Estimates, from a fitted model

For each compound: ML-estimated bandgap [electronvolts]; ML-estimated bulk modulus [GPa]; ML-estimated Debye temperature Θ_D [kelvin]
Na1.97K0.03C2O4 = 4.20, 36.5, 380
H1.92As0.08 = 10.15, 2.32, 170
Sm2WO6 = 3.78, 145, 390
KCa2CdF7 = 8.01, 61, 360
K2NaVCl6 = 2.56, 21.3, 230
Sb0.2Ta0.8OsSe = 0.32, 147, 260
Na0.96Rh1.63Ti0.37O4 = 1.35, 147, 420
CsPS3 = 3.03, 10.1, 140
In0.82Ga0.18P = 1.60, 71, 320
CdCr0.6In1.4S4 = 1.64, 82, 250
Li2Y2Mg2GeSe8 = 2.15, 45.2, 260
P2Se2.7O0.3 = 2.30, 15.9, 180
CaCu2(PSe3)2 = 2.02, 36.5, 200
Rb0.6K1.4Dy2Ti3O10 = 3.38, 129, 480
Co(BrO3)2 = 3.73, 23.9, 250
GaAs0.99Bi0.01 = 1.29, 74, 340
Ru2Ge3Se3 (R-3, rhombohedral) = 0.67, 113, 330
FeCoS3O8 = 3.14, 46.8, 370
Sr2.95Eu0.05Al2O6 = 5.53, 126, 470
Ga1.77Cu0.23S2.7 = 2.56, 54, 310
LaLuHfTl4Se7 = 1.24, 37.3, 160
MgZr0.28Ti0.72O3 = 3.90, 160, 660
Fe0.96Sn0.04Se = 0.86, 31.5, 200
In0.17Ga0.83N = 2.72, 179, 560
Na3Y0.8Mo0.2Cl6 = 3.46, 20.8, 240
In1.5Cu0.06Se2.94 = 1.46, 29.0, 180
Rb2Cu2TiSe4 = 1.80, 30.2, 210
Gd6MoO12 = 3.15, 142, 390
InAg1.61Cu0.14Sb5.75Se11 = 0.90, 34.4, 170
Na2Zn3S4 = 3.57, 43.0, 300
CaAsO3 (Pnma, orthorhombic) = 4.39, 70, 400
Nd2Ti3CuS10 (I4/mmm) = 0.74, 76, 330